Machine-learning estimates, not calculations

[ML-predicted r2SCAN+rVV10] P6/mmm ThNi2(0001) on Pm-3n Mo3Ge(100): work of interfacial separation = 4.9 J m-2
[ML-predicted r2SCAN+rVV10] Cr₃C(011) (Pnma) grown on HfSi₂(010) (Cmcm): work of interfacial separation = 4.27 J m-2